All values below are estimates from a machine-learned model of what the named method would give, not calculations or measurements. Some random noise has been added.

Density functional theory with ML-r2SCAN puts the interface segregation energy (referenced to the dopant inside the semiconductor, negative if the best interface site attracts it) for a single B atom replacing Si at the Si(001) face beneath a layer of V2B3 (remark: an idealized interface) at -1.2 eV.
Using ML-HSE06, we find that the defect-pair binding energy for Sb substituting for P immediately neighbouring the Nb interstitial in zinc-blende InP (remark: all defects neutral) is 0.1 eV.
ML-r2SCAN puts the bulk-to-interface transfer energy (dopant energy at the best interface site minus that in the semiconductor) for Te substituting for Si at the Si(001) face beneath a layer of TiIr3 (relaxed from COD 1523588) (remark: an idealized interface) at about -1.42 eV.
For Bi at a site normally held by Si located at the Si(111)/ZrMo2 boundary (remark: an idealized interface), the segregation energy (dopant energy at the best interface site minus that inside the semiconductor) at the ML-r2SCAN level of theory is -1.3 eV.
The short answer is that the ML-HSE06 pairwise binding energy for a pair of adjacent defects in Si2N2O comprising the Si monovacancy and Bi substituting for Si (remark: all defects neutral) is 7.0 eV.
In the ML-r2SCAN description of the Mg_Si substitutional defect placed at the NiGe-on-Si(111) interface (remark: an idealized interface), the dopant segregation energy (best interface site relative to the semiconductor interior, negative if the interface is preferred) is -2.5 eV.
For a system consisting of the In-on-Si substitution located at the SiGe(001)/Ga boundary (remark: an idealized interface), the ML-r2SCAN dopant segregation energy (positive if the dopant prefers the semiconductor interior to every interface site) is about -0.5 eV.
The ML-HSE06 value of the binding energy (energy released when two neutral defects form a neutral pair) for Ru substituting for Si immediately neighbouring Ta at a site normally held by Si in 3C-SiC is about 1.6 eV.
Checked the ML-r2SCAN bulk-to-interface transfer energy (dopant energy at the best interface site minus that in the semiconductor) for the Al/SiGe(001) heterointerface hosting interstitial Zn (remark: an idealized interface) and got -2.2 eV.
For the Be-on-Ge substitution at the junction of GdSi and Ge(001) (remark: an idealized interface), the bulk-to-interface transfer energy (dopant energy at the best interface site minus that in the semiconductor) expected from ML-r2SCAN is about -1.58 eV.
If ML-r2SCAN+rVV10 is used for MoB(112) (α-MoB structure) coated with Pd(111), with Si impurities at 5.2e14 cm⁻² at the boundary (remark: this method has passed no lab check, and failed one on pairs that react), the resulting work of separation is 3.2 J/m2.
For the segregation energy per atom (most stable interface position minus a position inside the semiconductor) of interstitial Cl at the interface that Si(001) forms with LaC2 (remark: an idealized interface), ML-r2SCAN yields -5.17 eV.
Result for an extra Pd atom between lattice sites and Nb substituting for Si on neighbouring sites in SiGe, ML-HSE06 level, pair stabilization energy (energy saved by combining two neutral defects into a neutral complex): 1.1 eV.
Q: What is the ML-r2SCAN relaxed work of separation (cost per unit area of detaching the film, with the impurity on the more favourable face) for Sc(0001) deposited over 4.9 F atoms per square nanometre on B-ended aluminium diboride-type ZrB2(0001) (remark: not checked against measurements)? A: 6.0 J/m2.
We consider an extra Pt atom between lattice sites as a nearest neighbour of a single Br atom replacing O in Ga2O3, for which the ML-HSE06 neutral-state binding energy is -0.58 eV.
Turning to the Ge-on-Sn substitution paired with Re on the Sn sublattice at nearest-neighbour distance in rutile SnO2, the ML-HSE06 neutral binding energy (referenced to the two isolated neutral defects, positive if pairing is favoured) amounts to about 0.1 eV.
